Estimates for ideal, clean interfaces

P-31c Ti6O(0001)/Fd-3m TiW(111) [bcc (111)] interface by ML-r2SCAN+rVV10 -> work of separation 4.7 J m-2